Surrogate-model predictions:

compound  symmetry  functional  distance to the next conduction band of its spin [eV]
Zn$_{3}$Fe$_{6}$Mo$_{3}$O$_{19}$  C2/c  ML-r²SCAN+U  0.01
FeCo2Ag9C18O18  P-31m  ML-r2SCAN meta-GGA  0.22
EuGa$_{2}$Se$_{4}$  P2$_{1}$/c  ML-r2SCAN meta-GGA  0.13
KBa7Mg7CrS7O44  P21  ML-r²SCAN+U  0.03
Ni$_{4}$SnGeO$_{8}$  Immm  ML-r²SCAN+U  1.30
Mn(VO)$_{2}$(PO$_{4}$)$_{2}$  P2$_{1}$/c  ML-r²SCAN+U  0.00
Ir$_{8}$Pt$_{8}$Br$_{49}$Cl$_{7}$  R-3m  ML-r²SCAN+rVV10  0.01
Co$_{5}$RhO$_{8}$  Cmc2$_{1}$  ML-r²SCAN+U  0.02
Sr$_{2}$Cu$_{2}$P$_{2}$Te$_{2}$O$_{13}$  C2/c  ML-r2SCAN meta-GGA  0.01
FrNaFe$_{9}$(PO$_{4}$)$_{6}$F$_{2}$  P-1  ML-r²SCAN+U  0.04
LaNiPuO$_{6}$  P-31c  ML-r²SCAN+U  0.00
CaTi3Mn3GaSb3O19  Pnma  ML-r²SCAN+U  0.14
Sr$_{8}$MnBe$_{3}$S$_{12}$  Cmce  ML-r2SCAN meta-GGA  0.04
MgAl$_{2}$CrCoNiO$_{9}$  Pm  ML-r2SCAN meta-GGA  0.06
AgScV$_{2}$Te$_{4}$  P2$_{1}$/m  ML-r2SCAN meta-GGA  0.04
KNa$_{2}$VF$_{6}$  P-1  ML-r²SCAN+U+rVV10  1.73